Machine-learning estimates, not calculations

Q: What does estimated HSE06 give for Ru(i) with charge 0 in HfO2 (monoclinic)?
A: The energy barrier for diffusion (excluding formation) is 2.67 eV.

Q: What does ML-estimated HSE06 give for the Be_Si-Zn_C complex in 4H-SiC (remark: shallow levels aren't counted)?
A: The thermodynamic charge transition level (+3/+2) from the valence band is 0.02 eV.

Task: estimate the ML-predicted HSE06 result for substitutional S on the O sublattice next to a Cr atom at an interstitial site in α-quartz SiO2 (remark: shallow levels aren't counted).
Answer: energy of the +2/+1 transition above the valence band top 2.58 eV

Q: What does ML-predicted HSE06 give for the first-neighbour pair formed by Sb at a site normally held by Zr and the Ga-on-Hf substitution in HfZrO4 (Pc) (an ordered alloy)?
A: The energy lowering upon pairing, Ga_Hf(0) + Sb_Zr(+1) → Ga_Hf–Sb_Zr(+1) is 0.19 eV.

Task: estimate the ML-estimated HSE06 result for the 0 state of interstitial Cu in Al2O3 (corundum).
Answer: migration energy 1.58 eV

Task: estimate the ML-predicted HSE06 result for the Co_i-Na_i pair in diamond cubic Si (Fd-3m).
Answer: binding energy (positive if they attract) (Co_i(0) + Na_i(+1) + e⁻ → Co_i–Na_i(0)) 0.23 eV

Task: estimate the estimated HSE06 result for the Cu_i defect paired with the As-on-N substitution at nearest-neighbour distance in wurtzite GaN (remark: shallow levels aren't counted).
Answer: transition level for +1/-1 relative to the VBM 3.04 eV

Q: What does ML-estimated HSE06 give for a complex of a N_Si substitution and a nickel interstitial in zinc-blende SiGe (an ordered alloy)?
A: The E_B (neutral) is 0.62 eV.

Task: estimate the ML-predicted HSE06 result for Si on N's site next to Ta on Si's site in β-Si3N4 (remark: shallow levels aren't counted).
Answer: E(+3/+2) − E_VBM 0.79 eV

Q: What does ML-predicted r2SCAN give for the interstitial O atom carrying total charge 0 in C (diamond-cubic)?
A: The migration barrier is 3.5 eV.

Q: What does ML-HSE06 give for the first-neighbour pair formed by the Si_Zr substitutional defect and In on the Zr sublattice in monoclinic ZrO2?
A: The pair binding energy at total charge -1 is 0.37 eV.

Task: estimate the surrogate HSE06 result for a complex of substitutional K on the Ge site and an interstitial H atom at nearest-neighbour separation in rutile GeO2.
Answer: E_B (neutral) 4.15 eV

Q: What does estimated HSE06 give for Ta occupying one Sn site with the Se-on-O substitution as its nearest neighbour in rutile SnO2 (remark: shallow levels aren't counted)?
A: The ε(+5/+3) − E_V is 0.31 eV.

Q: What does surrogate HSE06 give for a single Y vacancy paired with the Zn_Y substitutional defect at nearest-neighbour distance in cubic Y2O3 (Ia-3) (remark: shallow levels aren't counted)?
A: The CBM-referenced depth of ε(+1/0) is 4.69 eV.

Q: What does ML-r2SCAN give for F(Si) diffusing via V(Si) in CoSi2 (fluorite-type)?
A: The activation energy for migration is 1.92 eV.

Q: What does ML-HSE06 give for the C_i-Li_i pair in hexagonal La2O3?
A: The binding energy of the neutral pair is 1.88 eV.

Task: estimate the ML-predicted HSE06 result for the nearest-neighbour configuration of a single Li interstitial and one Ti atom in place of a host Al atom in wurtzite AlN (P63mc).
Answer: binding energy (positive if they attract) (Fermi level at the valence band's top) -0.47 eV

Q: What does estimated HSE06 give for a silicon atom occupying a tungsten site next to an iron atom at an interstitial site in bulk 2H-WSe2?
A: The E_B (neutral) is 2.5 eV.

Task: estimate the estimated HSE06 result for Ba on Zn's site next to Sb on Zn's site in wurtzite ZnO (P63mc).
Answer: binding energy (positive if they attract) (between neutral defects) 0.06 eV

Q: What does ML-predicted HSE06 give for iron substituting for scandium beside substitutional calcium on the scandium sublattice in bixbyite Sc2O3 (remark: shallow levels aren't counted)?
A: The energy of the 0/-1 transition below the conduction band bottom is 4.39 eV.